Machine-learning estimates, not calculations

Compound & Method & Remark & W_sep [J m-2] \\
\hline
tetragonal TaMoN(001) with a cubic ZrN(100) overlayer & ML-r²SCAN+rVV10 & - & 1.57 \\
cubic AlP(111)A with a hexagonal Zr5Si3(0001) overlayer & ML-r²SCAN+rVV10 & this method failed a lab check: work of separation & 2.79 \\
1T'-MoTe2(001) with a hexagonal NbSe2(0001) overlayer & ML-r²SCAN+rVV10 & - & 0.33 \\
K(110) coating on ZrSi(210) & ML-r²SCAN+rVV10 & this method has passed no lab check, and failed one on pairs that react & 0.9 \\
α-Mg3Sb2(0001) with a D022 NbGa3(101) overlayer & ML-r²SCAN+rVV10 & this method failed a lab check: work of separation & 1.52 \\
Pm-3m ZrRu(100) on I41/amd TbVO4(110) & ML-r²SCAN+rVV10 & this method failed a lab check: work of separation & 2.46 \\
orthorhombic AlGaN2(100) [wurtzite (11-20)] with a cubic Mo3Si(110) overlayer & ML-r²SCAN+rVV10 & this method failed a lab check: work of separation & 3.25 \\
orthorhombic Cr3C2(101) with a hexagonal Sm(0001) overlayer & ML-r²SCAN+rVV10 & - & 3.66 \\
F-43m BeTe(110) on P41212 MgAs4(100) & ML-r²SCAN+rVV10 & - & 0.58 \\
P-3m1 MgAl2C2(0001) on R-3m RbDyO2(0001) & ML-r²SCAN+rVV10 & - & 0.22 \\
cubic RbF(100) with a cubic BeS(100) overlayer & ML-r²SCAN+rVV10 & - & 0.82 \\
Mo(110) coating on O-ended PtCoO2(01−11) & ML-r²SCAN+rVV10 & this method has passed no lab check, and failed one on pairs that react & 3.81 \\
rhombohedral NaInS2(10-14) with a fcc Au(110) overlayer & ML-r²SCAN+rVV10 & this method failed a lab check: work of separation & 0.97 \\
cubic AuZn(100) with a β-Mo2N(001) overlayer & ML-r²SCAN+rVV10 & - & 2.64 \\
orthorhombic NiSi(011) with a cubic TaN(100) overlayer & ML-r²SCAN+rVV10 & - & 2.37 \\
hexagonal LaZn5(11-21) with a CaCu5-type ThIr5(11-21) overlayer & ML-r²SCAN+rVV10 & - & 4.28 \\
orthorhombic Ba2ZnAs2(010) with a TiSi2(111) (Fddd) overlayer & ML-r²SCAN+rVV10 & this method failed a lab check: work of separation & 0.89 \\
tetragonal Zr3GeO8(101) with a monoclinic HfZrO4(102) [ferroelectric hafnia (210)] overlayer & ML-r²SCAN+rVV10 & - & 3.03 \\
P-3m1 Rb2PtC2(10-10) on Cm AlGa3N4(010) [wurtzite (11-20)] & ML-r²SCAN+rVV10 & - & 0.51 \\
Pm-3m YPd3(111) on Fd-3m SrPd2(111) & ML-r²SCAN+rVV10 & - & 2.68 \\
fluorite CaF2(110) with an orthorhombic ScGe2(010) overlayer & ML-r²SCAN+rVV10 & this method failed a lab check: work of separation & 1.2 \\
tetragonal Pr2O2Te(101) with a tetragonal Ti2N(110) overlayer & ML-r²SCAN+rVV10 & this method failed a lab check: work of separation & 2.11 \\
Ir(001) on CaTiO3(001) (orthorhombic perovskite structure) & ML-r²SCAN+rVV10 & this method failed a lab check: a work of adhesion's change between two substrates & 1.54 \\
P63/mmc Ti3Al(20-21) on P63/mmc Pt2B(0001) & ML-r²SCAN+rVV10 & - & 5.02 \\